Compound  Space group  Method  Longitudinal sound velocity [km s⁻¹]
As1 Cu1 Zr2  No. 11  ML-r²SCAN  5.80